These calculated values have been blurred a little, so none is exact.

The short answer is that the approximate r²SCAN E_seg per defect for a Σ27(115) CSL boundary in copper with interstice 1 occupied by S in a simulation cell enlarged by a factor of 3 is -0.96 eV.
With approximate r²SCAN (Ansatz, on a learned potential's structure, mesh ang: 32), the E_seg per defect for the O-decorated (101̄1) grain boundary of Ru (interstitial site no. 2) is -1.44 eV.
At the approximate r²SCAN level, the E_seg per defect for a Σ5(210) grain boundary in Cu with C in hole 3, in a 2-fold cell is -0.7 eV.
Result for the Rh Σ7(123) GB with interstitials H (site 1) and S (site 3) plus substitutional solutes H (expanded site) and P (compressed site), approximate r²SCAN+rVV10 (VASP, on a learned potential's structure, coarse mesh) level, E_seg per defect: about -1.02 eV.
